ML-DFT-r2SCAN gives LaPd3Ge2 (C2/m) an interband part of Im ε(ω) at a photon energy of 1.5 eV of 20.9.
ML-DFT-r2SCAN gives V4C3 (C2/m) an interband part of Im ε(ω) at a photon energy of 1.5 eV of 27.8.
ML-DFT-r2SCAN predicts that F5OSrV (Pbcm, no. 57) has a volumetric mass density of 3.67 g/cm3.
ML-DFT-r2SCAN predicts that Lu2O5V2 (P-3m1, no. 164) has an electron Fröhlich parameter α_e of 1.36.